To the reader: each result here is what a machine-learned model estimates the named functional would give, not a calculation or measurement. Some random noise has been added.

In this work, the bulk-to-interface segregation energy for an interstitial Hf atom where amorphous Si0.9Ge0.1O2 meets Si(001) (remark: an idealized interface; a learned potential made the glass) at the surrogate r2SCAN level is -1.5 eV.
Note on interstitial Cr at the Zr5Si3/Ge(110) interface (remark: an idealized interface): segregation energy (minimum dopant energy over interface sites minus its energy within the semiconductor) with surrogate r2SCAN is -3.0 eV.
We consider the Mo/Ge(110) heterointerface hosting a substitutional Sn atom (remark: an idealized interface), for which the surrogate r2SCAN dopant segregation energy is about -0.74 eV.
Surrogate r2SCAN predicts the segregation energy for the NiAl/Si(110) heterointerface hosting an extra F atom between lattice sites (remark: an idealized interface) to be about -1.4 eV.
